At the ML-r²SCAN level, InMn2Cu9 in P4/mmm shows an interband ε2 (0.75 eV) of 48.5.
At the ML-r²SCAN level, UCo2 in Fd-3m shows an interband ε2 (0.75 eV) of 72.
According to ML-r²SCAN, LaZrSi in P4/nmm has an interband ε2 (0.75 eV) of 28.0.
At the ML-r²SCAN level, Sn$_{2}$CoZn$_{3}$Mg$_{6}$ in C2/m shows an interband ε2 (0.75 eV) of 50.3.
At the ML-r²SCAN level, TaPd9Ge2 in P4/mmm shows an interband ε2 (0.75 eV) of 36.5.
At the ML-r²SCAN level, Y$_{5}$Ta$_{5}$Si$_{6}$ in Amm2 shows an interband ε2 (0.75 eV) of 29.9.
At the ML-r²SCAN level, FeSr$_{3}$C$_{4}$ in C2/m shows an interband ε2 (0.75 eV) of 11.1.
At the ML-r²SCAN level, SnNb$_{12}$Mg$_{3}$ in P4/mmm shows an interband ε2 (0.75 eV) of 72.